Estimated by a model fitted to DFT

Td-WTe2(001) deposited on rhombohedral RbSmS2(10-14) was studied in ML-r2SCAN+rVV10 (remark: this method failed a lab check: work of separation), where its work of separation (WoS) equals 0.3 J/m^2.
cubic Ca(100) deposited on hexagonal La(0001) was studied in ML-r2SCAN+rVV10, where its work of separation (WoS) equals 1.3 J/m^2.
Within ML-r2SCAN+rVV10, tetragonal ZrO2(101) deposited on orthorhombic Zn2SnO4(101) [spinel (111)] is found to have a work of separation (WoS) of 1.2 J/m^2.
monoclinic MoO2(10-1) deposited on L12 ScRh3(111) was studied in ML-r2SCAN+rVV10, where its work of separation (WoS) equals 2.9 J/m^2.
Within ML-r2SCAN+rVV10, Fm-3m LiBr(100) on P42/nmc HfO2(100) is found to have a work of separation (WoS) of 0.9 J/m^2.
Within ML-r2SCAN+rVV10, Fm-3m Ir(110) on P21/c Ca3WO6(10-1) (remark: this method failed a lab check: work of separation) is found to have a work of separation (WoS) of 1.9 J/m^2.
Within ML-r2SCAN+rVV10, Pm-3m KZnF3(110) on Pnma Ca2SiO4(100) is found to have a work of separation (WoS) of 0.6 J/m^2.
tetragonal CuBSe2(101) deposited on orthorhombic BaSiN2(010) was studied in ML-r2SCAN+rVV10, where its work of separation (WoS) equals 0.6 J/m^2.
Within ML-r2SCAN+rVV10, Im-3m Mo(100) on R-3m RbLuSe2(10-11) (remark: this method failed a lab check: work of separation) is found to have a work of separation (WoS) of 1.1 J/m^2.
Pm-3m Sr3SnO(110) on Ima2 Ca2Al2O5(010) was studied in ML-r2SCAN+rVV10 (remark: this method failed a lab check: work of separation), where its work of separation (WoS) equals 1.1 J/m^2.
γ′-Cu3Al(021) deposited on tetragonal Nb4N5(100) was studied in ML-r2SCAN+rVV10, where its work of separation (WoS) equals 2.1 J/m^2.
Within ML-r2SCAN+rVV10, hexagonal PtSb(10-10) deposited on cubic ZrN(100) is found to have a work of separation (WoS) of 1.4 J/m^2.
cubic TiIr3(111) deposited on rhombohedral Ni3S2(10-11) was studied in ML-r2SCAN+rVV10, where its work of separation (WoS) equals 2.8 J/m^2.
Within ML-r2SCAN+rVV10, tetragonal Ca2ZnN2(001) deposited on orthorhombic TlAgTe(100) is found to have a work of separation (WoS) of 0.5 J/m^2.
orthorhombic Ni2Ge(101) deposited on rhombohedral Sb2Te3(0001) was studied in ML-r2SCAN+rVV10 (remark: this method failed a lab check: work of separation), where its work of separation (WoS) equals 1.2 J/m^2.
Within ML-r2SCAN+rVV10, Pb(111) on TaSi2(10−11) (C40 structure) (remark: this method has passed no lab check, and failed one on pairs that react) is found to have an interfacial cleavage energy of 1.5 J/m^2.
NaCl-type ThSe(100) deposited on hexagonal WC(11-20) was studied in ML-r2SCAN+rVV10, where its work of separation (WoS) equals 2.8 J/m^2.
tetragonal Ta5Si3(110) deposited on tetragonal Co2B(110) was studied in ML-r2SCAN+rVV10, where its work of separation (WoS) equals 5 J/m^2.
C2/c Pd5B2(201) on P-3m1 Ta2C(10-10) was studied in ML-r2SCAN+rVV10, where its work of separation (WoS) equals 4.9 J/m^2.
Pm-3m NdHg(110) on C2/m TiO(20-1) was studied in ML-r2SCAN+rVV10, where its work of separation (WoS) equals 2 J/m^2.
Within ML-r2SCAN+rVV10, α-BiTaO4(010) deposited on orthorhombic Sr2PdO3(001) is found to have a work of separation (WoS) of 0.5 J/m^2.
orthorhombic Cs2P3(100) deposited on orthorhombic Rh2O3(001) was studied in ML-r2SCAN+rVV10, where its work of separation (WoS) equals 1.1 J/m^2.
hexagonal Yb3Si5(10-11) deposited on MAX-phase Zr2InN(10-10) was studied in ML-r2SCAN+rVV10, where its work of separation (WoS) equals 1.7 J/m^2.
Within ML-r2SCAN+rVV10, cubic SnTe(100) deposited on orthorhombic P(010) is found to have a work of separation (WoS) of 0.4 J/m^2.